{"compound": "1L-InSe/hafnium (101̄0)", "method": "ML-r²SCAN+rVV10 with HSE06 band edges", "remark": "this method failed a lab check", "Ec − EF at the interface [eV]": 0.99}
{"compound": "monolayer PdSe2 on TiN(100)", "method": "ML-r²SCAN+rVV10 with HSE06 band edges", "remark": "this method failed a lab check", "Ec − EF at the interface [eV]": 0.66}
{"compound": "1L-GeSe/platinum (100)", "method": "ML-r²SCAN+rVV10 with HSE06 band edges", "remark": "this method failed a lab check", "Ec − EF at the interface [eV]": 0.82}
{"compound": "1L-h-BN/molybdenum disilicide (110)", "method": "ML-r²SCAN+rVV10 with HSE06 band edges", "remark": "this method failed a lab check", "Ec − EF at the interface [eV]": 2.61}
{"compound": "1L-HfS₂/molybdenum disilicide (110)", "method": "ML-r²SCAN+rVV10 with HSE06 band edges", "remark": "this method failed a lab check", "Ec − EF at the interface [eV]": 0.27}
{"compound": "1L-SnSe/copper (100)", "method": "ML-r²SCAN+rVV10 with HSE06 band edges", "remark": "this method failed a lab check", "Ec − EF at the interface [eV]": 0.57}
{"compound": "1L-GaTe/lead (100)", "method": "ML-r²SCAN+rVV10 with HSE06 band edges", "remark": "this method failed a lab check", "Ec − EF at the interface [eV]": 0.49}
{"compound": "1L-HfS₂/aluminum (110)", "method": "ML-r²SCAN+rVV10 with HSE06 band edges", "remark": "this method failed a lab check", "Ec − EF at the interface [eV]": 0.26}
{"compound": "1L-SnS₂/tantalum diselenide", "method": "ML-r²SCAN+rVV10 with HSE06 band edges", "remark": "this method failed a lab check", "Ec − EF at the interface [eV]": 0.65}
{"compound": "1L-HfS₂/cadmium (0001)", "method": "ML-r²SCAN+rVV10 with HSE06 band edges", "remark": "this method failed a lab check", "Ec − EF at the interface [eV]": 0.23}
{"compound": "monolayer TiS3 on Ti2CCl2", "method": "ML-r²SCAN+rVV10 with HSE06 band edges", "remark": "this method failed a lab check", "Ec − EF at the interface [eV]": 0.33}
{"compound": "1L-InSe/niobium nitride (100)", "method": "ML-r²SCAN+rVV10 with HSE06 band edges", "remark": "this method failed a lab check", "Ec − EF at the interface [eV]": 0.27}